Machine-learning estimates, not calculations

crystal & theory & remark & work of separation [J/m²] \\
\hline
Pm-3m MgAu(111) on Pnma CoB(001) & ML-r2SCAN+rVV10 & - & 2.7 \\
ScPd$_3$(111)/CdTe(111)B interface & ML-r2SCAN+rVV10 & this method failed a lab check: work of separation & 1.6 \\
Nb$_3$Te(110)/Ag(111) interface & ML-r2SCAN+rVV10 & - & 3 \\
DyH$_2$(110)/SiC(110) (F$\bar{4}$3m) interface & ML-r2SCAN+rVV10 & this method failed a lab check: work of separation & 2.4 \\
Pm-3m PbTiO3(110) on Pnma Sb2Se3(100) & ML-r2SCAN+rVV10 & - & 0.5 \\
Fm-3m Ir(111) on I4/mcm W5Si3(100) & ML-r2SCAN+rVV10 & - & 3.8 \\
Ta$_2$B(001)/Zr$_2$InN(0001) interface & ML-r2SCAN+rVV10 & - & 4.6 \\
NaNO$_3$(10$\bar{1}$1)/MgAl$_2$O$_4$(111) interface & ML-r2SCAN+rVV10 & - & 1.2 \\
MgB$_4$(101)/Sr$_3$V$_2$O$_8$(01$\bar{1}$2) interface & ML-r2SCAN+rVV10 & - & 1.4 \\
ScS(100)/V$_2$O$_5$(001) interface & ML-r2SCAN+rVV10 & this method failed a lab check: work of separation & 2 \\
YH$_2$(111)/AgI(110) interface & ML-r2SCAN+rVV10 & this method failed a lab check: work of separation & 1 \\
Ta$_2$AlC(0001)/SrGeTeO$_6$(11$\bar{2}$0) interface & ML-r2SCAN+rVV10 & this method failed a lab check: work of separation & 4.9 \\
Pm-3m ErMg(100) on P-3m1 Ti2O(01-11) & ML-r2SCAN+rVV10 & - & 2.4 \\
NbPd$_3$(112)/MgCu$_2$(111) interface & ML-r2SCAN+rVV10 & - & 3.6 \\
Pt(100)/WB(001) interface & ML-r2SCAN+rVV10 & - & 4.8 \\
cubic La(111)/ZrSiSe(001) interface & ML-r2SCAN+rVV10 & - & 1.7 \\